| Formula | Space group | System | Functional | Remark | Result |
|---|---|---|---|---|---|
| Ge–In₀.₁₂₅Ga₀.₈₇₅As heterointerface, coherently strained to (001)-oriented Si₀.₀₃Ge₀.₉₇ | - | - | ML-HSE06 with spin–orbit coupling | this method failed a lab check | hole barrier from the first layer into the second 0.5 eV |
| WSiTeO₆ | C2/c | - | ML-r2SCAN | - | hole mass 2.1 m_e |
| YTe on a Ge(110) substrate | - | - | ML-r2SCAN with HSE06 band edges | this method failed a lab check | electron barrier 0.6 eV |
| Mn₂Ir₃ | R-3m | - | ML-r2SCAN | - | bulk modulus 238 GPa |
| R3m InSe(0001) with a Pnma YCuS₂(100) overlayer | - | - | ML-r2SCAN+rVV10 | this method failed a lab check | work of separation 0.2 J/m² |
| amorphous Hf₀.₉Si₀.₀₆Y₀.₀₄O₁.₅₆₆N₀.₂₇₆ | - | - | ML-r2SCAN+rVV10 | a learned potential made the glass | Young's modulus 151 GPa |
| wurtzite-structured AlN(11−20) covered by TiAl(101) | - | - | ML-r2SCAN+rVV10 | this method failed a lab check | work of separation 2.3 J/m² |
| amorphous La₀.₄₃Si₀.₄₁Sc₀.₁₂Ti₀.₀₄O₀.₉₁₇N₀.₅₃₉ | - | - | ML-r2SCAN | a learned potential made the glass | formation energy -2.6 eV/atom |
| GaAs covered by amorphous Ta₀.₉Fe₀.₁O₂.₄ | - | - | ML-r2SCAN with hybrid band edges | a learned potential made the glass; this method failed a lab check | electron barrier 1.1 eV |
| BaRaCa₂As₂F₂ | P-1 | - | ML-r2SCAN | without LO-TO splitting | highest zone-center phonon frequency 310 cm⁻¹ |
| Na₃NiO₃ | P-1 | - | ML-r2SCAN | - | bulk modulus 55 GPa |
| rhenium trioxide-structured ReO₃(110) covered by NiAl(110) | - | - | ML-r2SCAN+rVV10 | this method failed a lab check | work of separation 1.3 J/m² |
| BaBiO(BO3) | Pnma | Ba and Bi on each other's sites, charge: 0 | ML-r2SCAN | - | energy to exchange two nearby atoms 1.0 eV |
| AgSe | C2/m | - | ML-r2SCAN+rVV10 | - | predicted band gap 0.0 eV |
| Sr₃Ca on amorphous HfO₂ | - | - | ML-r2SCAN | a learned potential made the glass; this method failed a lab check | effective work function 3.2 eV |
| amorphous Al59Si41 oxynitride with 12% N | - | - | ML-HSE06 | a learned potential made the glass | predicted gap with tail states 4.7 eV |